Estimates, from a fitted model

# ML-estimated band gap [eV]; ML-estimated Debye temperature [K]; ML-estimated linear thermal expansion coefficient [10⁻⁶ K⁻¹]
LuPbNO2: 1.90 273 12
K2HgBi6Se8S3: 0.79 158 20
YBiTeSO (P4/nmm): 0.42 203 15
RbLa2Ag3O5: 3.04 238 9
LiPMnSe4: 2.10 202 14
FeGa2.42Al0.58: 0.34 414 13
BiScSe2Te (R-3m): 0.39 193 13
PdS4Sb2Se2: 1.12 203 15
Nd2SnTe5: 0.27 195 15
RbTaSe2O7: 4.50 264 20
KIn(GeSe3)2: 2.19 177 15
La3CuGe0.9Si0.1S7: 2.54 295 11
Ca3Gd2Te6 (R-3m): 1.67 192 14
Ca2ScPO6: 5.12 679 9
O7Ru2Lu0.3Yb1.7 (Fd-3m): 0.77 450 6.9
RbZnAsS4 (I-4): 2.68 211 23